None of the values below was calculated or measured; each is a machine-learned estimate of what the named method would yield. Some random noise has been added.

Entry for an interface holding 7.8e14 atoms/cm² of B between Na (110) and TaN (001) (rock salt structure) (remark: this method has passed no lab check, and failed one on pairs that react): ML-estimated r2SCAN+rVV10 work of separation after relaxation = 1.8 J m⁻².
For a system consisting of Nb on La's site next to interstitial H in rhombohedral LaAlO3 (R-3c), the ML-estimated DFT-HSE06 association energy (neutral defects, energy cost of separating the pair) is 2.36 eV.
When F on C's site next to Se on C's site in 3C-SiC (F-43m) is treated with ML-estimated DFT-HSE06, the binding energy of the complex (energy cost of separating the pair) for neutral pair from neutral constituents is 1.17 eV.
For the binding energy of the complex (isolated defects minus complex) for neutral defects for the Mn–H complex (Mn_Si–H_i) in zinc-blende SiGe (modeled as an ordered alloy), the ML-estimated DFT-HSE06 value is 1.88 eV.
The value we adopt for the ML-estimated DFT-r2SCAN work of adhesion (energy per area to part the interface into relaxed surfaces, leaving the impurity where the energy is lower) of the interface between Co (0001) and YOF (0001) (rhombohedral oxyfluoride structure) containing 0.71 ML of F (remark: not checked against measurements) is 0.13 J m⁻².
The ML-estimated DFT-HSE06 functional places the E_bind (positive if bound) for neutral pair from neutral constituents for F on C's site next to interstitial Al in 4H-SiC (P63mc) at 2.3 eV.
Next is an interstitial O atom sitting between the a-TiO2 film and the Si (001) surface (remark: an idealized interface; a learned potential made the glass), where ML-estimated DFT-r2SCAN puts the segregation energy (dopant energy at the best interface site minus that inside the semiconductor) at about -1.2 eV.
The segregation energy per atom (most stable interface position minus a position inside the semiconductor) that ML-estimated DFT-r2SCAN assigns to a-Si0.7Ge0.3O2 on Si (001) with the Ni_i defect at the interface (remark: an idealized interface; a learned potential made the glass) is about -0.6 eV.
For the Mg (0001)/TiC (001) (rock salt structure) interface after the addition of F at 8.8 atoms per nm² (remark: this method has passed no lab check, and failed one on pairs that react), we find the ML-estimated r2SCAN+rVV10 interfacial work of separation (both surfaces relaxed, impurity retained by the one that binds it more strongly) to be about 1.4 J m⁻².
